Machine-learning estimates, not calculations

Within ML-estimated r2SCAN+rVV10, CuAu₃(110)/Pb₃O₄(100) (remark: this method failed a lab check: work of separation) is found to have a work of separation (WoS) of 1.12 J/m^2. Within ML-estimated r2SCAN+rVV10, Dy(0001)/KBr(110) (remark: this method failed a lab check: work of separation) is found to have a work of separation (WoS) of 0.5 J/m^2. SrHg(111)/SnO₂(101) was studied in ML-estimated r2SCAN+rVV10 (remark: this method failed a lab check: work of separation), where its work of separation (WoS) equals 2.01 J/m^2. Within ML-estimated r2SCAN+rVV10, Pm-3m ScRh3(100) on P-421c Pd4Se(001) is found to have a work of separation (WoS) of 4.02 J/m^2. Re(0001) on TiSi2(010) (C49 structure) was studied in ML-estimated r2SCAN+rVV10 (remark: this method has passed no lab check, and failed one on pairs that react), where its interfacial cleavage energy equals 5.03 J/m^2. Within ML-estimated r2SCAN+rVV10, RuO₂(100)/NbIr₃(110) is found to have a work of separation (WoS) of 3.5 J/m^2. Fm-3m Ir(100) on Pm-3m KHgF3(110) was studied in ML-estimated r2SCAN+rVV10 (remark: this method failed a lab check: work of separation), where its work of separation (WoS) equals 1.88 J/m^2. Within ML-estimated r2SCAN+rVV10, MgPd(100)/Bi₂Te₂Se(0001) (remark: this method failed a lab check: work of separation) is found to have a work of separation (WoS) of 1.24 J/m^2. Pb(111)/SiTe₂(011̄1) was studied in ML-estimated r2SCAN+rVV10, where its work of separation (WoS) equals 0.59 J/m^2. Within ML-estimated r2SCAN+rVV10, Ta₃N₅(110)/LaNbO₄(010) is found to have a work of separation (WoS) of 1.26 J/m^2.